BiGa3 [I4/mmm]
functional: ML-PBEsol+SOC
phonon-limited resistivity at 300 K: 19.5 μΩ cm